Estimates, from a fitted model

# ML-estimated longitudinal sound velocity [km/s]; ML-estimated heat of formation [eV/atom]; ML-estimated volume per atom [Å³]; ML-estimated shear modulus G [GPa]; ML-estimated Debye temperature Θ_D [K]
Sr2Cd0.1Zn0.9Sb2: 3.69 -0.9 31.7 22 225
GaPd2Sc2P: 5.5 -1.1 16.50 58 314
Eu0.75Sr0.25C2: 4.34 -0.26 17.77 25 256
HoLiSe2 (No. 160): 3.69 -1.9 23.2 26 245
ScGeS3: 4.61 -1.3 21.7 23 282
CaV2C: 6.7 -0.36 14.93 61 457
RbTeF7: 2.55 -2.3 16.46 8 178
OBr2: 2.30 -0.01 25.0 6.4 137
MnCr2Te4: 3.53 -0.43 24.8 24 192
CaNd2Si2: 4.91 -0.74 26.0 41 311
VNbTe5: 2.99 -0.38 26.2 19 175
Zr0.952Mn0.168Ir0.98Sb0.9: 4.74 -0.9 20.0 69 284
Mo2La: 4.24 0.10 21.1 32 212
LuNi0.99Co0.01Sb: 4.46 -0.9 20.0 62 316
Ni4Sb3.2Sn8.8 (No. 204): 4.10 -0.22 21.7 38 242
Al6Ca2SrC6: 8.8 -0.39 13.50 100 695
LuNi0.9SbCo0.1: 4.46 -0.9 20.0 62 312
Ca0.47Sr0.53Co1.92As2 (No. 139): 4.50 -0.63 17.56 41 270
Au17Ca2: 3.13 -0.24 17.94 28 162
Sr2MnH4O6: 5.4 -2.0 10.40 35 413
Sc2Se3: 4.57 -1.9 23.9 34 297
Ca3As4: 4.69 -1.0 24.9 31 304
BaCS3: 3.53 -1.1 24.3 12 206
CoAu3: 3.45 0.10 15.57 37 189